Predictions of a model fitted to DFT for possibly hypothetical materials.

Compound; Symmetry; Case; Theory; Result
platinum iridium selenide (PtIrSe₆); R3̄; -; ML-r2SCAN+rVV10; permittivity at 633 nm (ε1) 12
AlGeSe₃; C2/m; for T = 300 K; ML-r2SCAN+rVV10; tunnelling percent of conductivity 2
FeTeO₄; P1̄; -; ML-r2SCAN+U; electron density of states mass 0.5 m_e
Pt-Ir compound PtIr; Pmmn; -; ML-r2SCAN; log moment slope with log volume 7.8
Sc-Ti-Pd compound Sc₂TiPd₃; Cmmm; -; ML-r2SCAN; volume 17 Å³ per atom
Cd5Au2In4; Pbam; -; ML-r2SCAN; rms Fermi velocity 10 ×10⁵ m/s
zirconium gold germanide (Zr₃Au₄Ge₂); P6̄2m; -; ML-r2SCAN; states at Fermi level with spin-orbit coupling 0.38 per eV per atom
radium bismuth iron oxide (Ra₃BiFe₂O₉); P3̄m1; -; ML-r2SCAN+U; Poisson ratio 0.26
thallium silver niobium telluride (Tl₂AgNbTe₄); Fddd; -; ML-r2SCAN+rVV10; density 6.9 g/cm³
C₂H₄F₂O₆N₂S₂; C2/c; -; ML-r2SCAN+rVV10; electron density of states mass 3 m_e
As₂TeS₄; I4/m; for T = 300 K; ML-r2SCAN; median free path (heat carriers) 15 nm
S₁₀AgSb₆; P3̄1m; -; ML-r2SCAN; lowest plasmon 16 eV
TiAs₂O₅; P2₁; -; ML-HSE06; predicted band gap with spin-orbit coupling 3.5 eV
Hf(Cr₂O₅)(CrO₄); Cc; -; ML-r2SCAN shifted to the HSE06 gap; refractive index at 589 nm 2.5
zinc tin iodide (Zn₄SnI₄); C2/m; -; ML-r2SCAN+rVV10; vibrational free energy (298 K) -68 meV/atom
W-Ni-Sn compound W₅Ni₄Sn; P4/mmm; -; ML-r2SCAN; reflectance (550 nm) 56 %
Ba₂PO₄; P1̄; -; ML-r2SCAN; elastic constant (C33) 95 GPa
Ti₂Si₂O₇ (001); C2/m; from the bulk band edges; ML-HSE06; electron affinity 4.1 eV
Si₃Au₃S; Fd3̄m; -; ML-r2SCAN; mean sound speed 1.9 km/s
CuVB4; Fddd; -; ML-PBEsol; net moment 0.00 μB per atom
scandium iridium silicide (ScIrSi); Pnma; -; ML-r2SCAN; vibrational free energy (298 K) 2 meV/atom
Sc5Sn2Zn2; Cmce; -; ML-r2SCAN; reflectance (633 nm) 51 %
Ca₁₆Co₂₄CuAg₇Ir₄Rh₂₈; I4/m; -; ML-r2SCAN; elastic constant (C12) 92 GPa
RaCa3Hg8Se12; P21; -; ML-r2SCAN; strongest infrared line's intensity 431 km/mol